Read every value below as a machine-learned estimate of what the stated method would give, not as a calculation or measurement. Some random noise has been added.

We report the ML-estimated HSE06 E_bind (neutral defects, positive if bound) for Mo_i–F_i in Ge as 1.1 eV.
The predicted work of separation (relaxed separated slabs minus the joined interface, per unit area, with the impurity on its preferred side) for Mo(110) in contact with V-terminated V3Si(001) across an interface containing 1.1e15 oxygen atoms per square centimetre (remark: not checked against measurements), using ML-estimated r²SCAN, is about 2.2 J/m^2.
Note on the (Sc_Ge–Ba_Si) defect complex in zinc blende Si₀.₅Ge₀.₅ (an ordered alloy): binding energy (neutral defects, isolated defects minus complex) with ML-estimated HSE06 is 2.97 eV.
The ML-estimated HSE06 result for the binding energy (positive if they attract) (between neutral defects) of Cu_Si–H_i in diamond cubic silicon is 1.7 eV.
We consider the manganese interstitial held at a cluster of three Ga substituted next to a vacancy in diamond-cubic Ge (Fd-3m), for which the ML-estimated HSE06 interstitial detachment energy (cost of moving the added interstitial far from the cluster, all species neutral) is 2.8 eV.
Next is the NiAl(110)/Mo5Si3(101) boundary decorated with a sheet density of 8.7e14 sulfur atoms per cm² (remark: not checked against measurements), where ML-estimated r²SCAN puts the separation energy per unit area (after relaxation, impurity kept on the side that minimizes the energy) at 1.02 J/m^2.
For chromium at an interstitial site in the interfacial region of a-Dy2O3/SiGe(100) (remark: an idealized interface; a learned potential made the glass), the best-site segregation energy (interface minus semiconductor interior) at the ML-estimated r²SCAN level of theory is -2.51 eV.
For substitutional nitrogen on the Si site at the boundary between Si(111) and a film of TiOs (remark: an idealized interface), the segregation energy (minimum dopant energy over interface sites minus its energy within the semiconductor) at the ML-estimated r²SCAN level of theory is about -3.68 eV.
Going by ML-estimated HSE06, the binding energy of the complex (neutral pair from neutral constituents, positive if bound) for a substitutional vanadium atom adjacent to the W interstitial in α-germanium should be 2.0 eV.
The value we adopt for the ML-estimated HSE06 binding energy (isolated defects minus complex) for neutral defects of N on Si's site next to interstitial C in zinc-blende SiGe (F-43m, an ordered alloy) is about 2.6 eV.
When a complex of one vacancy and one Zn and one Bi on adjoining lattice sites in diamond cubic Si (Fd-3m) is treated with ML-estimated HSE06, the cluster binding energy (isolated neutral vacancy and dopants minus the neutral cluster) is about 4.03 eV.
Within the ML-estimated r²SCAN approximation, the interface segregation energy (referenced to the dopant inside the semiconductor, negative if the best interface site attracts it) for the vanadium interstitial where Sc meets Ge(111) (remark: an idealized interface) takes the value -2.35 eV.
